Task: estimate the ML-r²SCAN+U and HSE06 result for Y2SeF4 (space group R-3m).
Answer: combined IR intensity of all vibrational modes 2695 km/mol

Q: What does ML-r²SCAN give for Zr8CO3 (space group C2/m)?
A: The mean sound speed is 4.0 km s⁻¹.